Approximate values from a learned model for possibly hypothetical materials.

ML-r2SCAN meta-GGA run on ScZr3Al8 intermetallic (R3m) finished: elastic constant (C13) = 53 GPa
ML-r2SCAN meta-GGA run on Co2PSiY (I4mm) finished: width of hyperbolic range = 0.000 eV